Estimated by a model fitted to DFT

{"formula": "Sm(0001) on top of ScS(100)", "xc": "ML-r2SCAN+rVV10", "work of separation per unit area [J/m^2]": 1.53}
{"formula": "Fm-3m Co2MnSi(211) on P63/mmc K3As(0001)", "xc": "ML-r2SCAN+rVV10", "remark": "this method failed a lab check: work of separation", "work of separation per unit area [J/m^2]": 0.9}
{"formula": "Pm-3m TbMg(110) on Im-3m W(111)", "xc": "ML-r2SCAN+rVV10", "work of separation per unit area [J/m^2]": 3.21}
{"formula": "TaS2(0001) on top of Mg4Nb2O9(0001)", "xc": "ML-r2SCAN+rVV10", "remark": "this method failed a lab check: work of separation", "work of separation per unit area [J/m^2]": 0.64}
{"formula": "NiSb(0001) on top of NbAs(103)", "xc": "ML-r2SCAN+rVV10", "work of separation per unit area [J/m^2]": 2.84}
{"formula": "W5Si3(100) on top of SrS(100)", "xc": "ML-r2SCAN+rVV10", "remark": "this method failed a lab check: work of separation", "work of separation per unit area [J/m^2]": 1.32}
{"formula": "film of V(110) on Si2N2O(010)", "xc": "ML-r2SCAN+rVV10", "remark": "this method failed its lab check", "interface separation energy [J/m^2]": 3.14}
{"formula": "LuVO4(110) on top of MgGeP2(100)", "xc": "ML-r2SCAN+rVV10", "work of separation per unit area [J/m^2]": 0.89}
{"formula": "P6/mmm YSi2(11-20) on P6/mmm NbB2(0001)", "xc": "ML-r2SCAN+rVV10", "work of separation per unit area [J/m^2]": 3.47}
{"formula": "ZrIr3(100) on top of Pd(100)", "xc": "ML-r2SCAN+rVV10", "work of separation per unit area [J/m^2]": 5.61}
{"formula": "Cu(001) on MoSi-ended Mo3Si(001) (A15 structure)", "xc": "ML-r2SCAN+rVV10", "remark": "this method has passed no lab check, and failed one on pairs that react", "interface separation energy [J/m^2]": 3.4}
{"formula": "Pb(111) on SiO2(100) (rutile structure)", "xc": "ML-r2SCAN+rVV10", "remark": "this method failed a lab check: a work of adhesion's change between two substrates", "interface separation energy [J/m^2]": 0.37}
{"formula": "HfH2(101) on top of HfW2(100)", "xc": "ML-r2SCAN+rVV10", "work of separation per unit area [J/m^2]": 3.25}
{"formula": "TiSe2(0001) on top of RbHoO2(0001)", "xc": "ML-r2SCAN+rVV10", "remark": "this method failed a lab check: work of separation", "work of separation per unit area [J/m^2]": 0.41}
{"formula": "Mo3Ge(100) on top of tetragonal MoO2(100)", "xc": "ML-r2SCAN+rVV10", "work of separation per unit area [J/m^2]": 2.78}
{"formula": "Cu3Sn(100) on top of MgAl2O4(100)", "xc": "ML-r2SCAN+rVV10", "remark": "this method failed a lab check: work of separation", "work of separation per unit area [J/m^2]": 1.14}
{"formula": "AuSn4(001) on top of NbAs(001)", "xc": "ML-r2SCAN+rVV10", "work of separation per unit area [J/m^2]": 2.71}
{"formula": "film of Cd(0001) on Sn-terminated Ti2SnC(0001)", "xc": "ML-r2SCAN+rVV10", "remark": "this method has passed no lab check, and failed one on pairs that react", "interface separation energy [J/m^2]": 1.18}
{"formula": "P4/nmm BaHBr(001) on F-43m InSb(100)", "xc": "ML-r2SCAN+rVV10", "work of separation per unit area [J/m^2]": 0.47}
{"formula": "film of Cu(001) on TiN(110)", "xc": "ML-r2SCAN+rVV10", "remark": "this method has passed no lab check, and failed one on pairs that react", "interface separation energy [J/m^2]": 2.89}
{"formula": "WN(10-10) on top of tetragonal YSi2(101)", "xc": "ML-r2SCAN+rVV10", "work of separation per unit area [J/m^2]": 1.57}
{"formula": "Co2Si(101) on top of Os(0001)", "xc": "ML-r2SCAN+rVV10", "work of separation per unit area [J/m^2]": 5.27}
{"formula": "MoP(10-10) on top of TiSe(10-10)", "xc": "ML-r2SCAN+rVV10", "work of separation per unit area [J/m^2]": 1.17}
{"formula": "AuZn(100) on top of HoS(100)", "xc": "ML-r2SCAN+rVV10", "work of separation per unit area [J/m^2]": 1.73}
{"formula": "PaIr3(100) on top of TmTl(100)", "xc": "ML-r2SCAN+rVV10", "work of separation per unit area [J/m^2]": 4.5}
{"formula": "Mo3Te4(10-11) on top of TaC(100)", "xc": "ML-r2SCAN+rVV10", "work of separation per unit area [J/m^2]": 1}
{"formula": "Pd3Te2(010) on top of MnPd(101)", "xc": "ML-r2SCAN+rVV10", "work of separation per unit area [J/m^2]": 2.61}
{"formula": "PtCoO2(0001) on top of PbS(110)", "xc": "ML-r2SCAN+rVV10", "remark": "this method failed a lab check: work of separation", "work of separation per unit area [J/m^2]": 2.76}
{"formula": "YSi(111) on top of AgTaF6(110)", "xc": "ML-r2SCAN+rVV10", "remark": "this method failed a lab check: work of separation", "work of separation per unit area [J/m^2]": 1.25}
{"formula": "V3B4(110) on top of MoB(001)", "xc": "ML-r2SCAN+rVV10", "work of separation per unit area [J/m^2]": 4.98}
{"formula": "TiIr3(110) on top of GaAs(100)", "xc": "ML-r2SCAN+rVV10", "remark": "this method failed a lab check: work of separation", "work of separation per unit area [J/m^2]": 3.21}
{"formula": "NbIr3(110) on top of TaN(10-11) [P-6m2]", "xc": "ML-r2SCAN+rVV10", "work of separation per unit area [J/m^2]": 5.54}